Surrogate-model predictions

crystal & method & work of separation [J/m²] \\
\hline
Im-3m W(100)/Cmcm Zr3AlN(010) & ML-r²SCAN+rVV10 & 5 \\
Fm-3m La(111)/Pm-3m PaIr3(111) & ML-r²SCAN+rVV10 & 3.4 \\
Pm-3m FeCo(110)/Cmcm HfSi2(001) & ML-r²SCAN+rVV10 & 4 \\
Fd-3m MgCu2(110) on Fm-3m Co2FeAl(110) & ML-r²SCAN+rVV10 & 3.2 \\